Surrogate-model predictions

At the ML-r2SCAN+rVV10 level, Pbca ZnSb(100) on I4/mmm Th2N2Te(102) shows a work of separation of 0.46 J/m².
According to ML-r2SCAN+rVV10, Pm-3m FeNi3(100) on I4/mmm Sr2ZnN2(001) (remark: this method failed a lab check: work of separation) has a work of separation of 1.01 J/m².